Estimates, from a fitted model

<!-- Fe2 O8 W3 [P63mc] ML-estimated high-frequency dielectric constant: 6.0 -->
At 300 K, C2 Ga1 N9 Sr8 has an ML-estimated bandgap of 1.7 eV.